Estimates, from a fitted model

# ML-estimated fundamental gap [eV]; ML-estimated ΔH_f [eV per atom]; ML-estimated Debye temperature Θ_D [K]
Ge0.25Si0.75O2: 7.32 -2.86 510
N0.5Br1.5O5: 4.03 -0.05 225
LaGa0.1Al0.9O3: 5.61 -3.65 546
Sr0.6Ca0.4AgP: 1.03 -0.81 276
FeV2YO8: 1.96 -2.61 444
SrS0.1O0.9: 4.53 -2.99 390
CaMgBeN2: 3.40 -1.10 656
TlDyTe2: 0.95 -1.15 156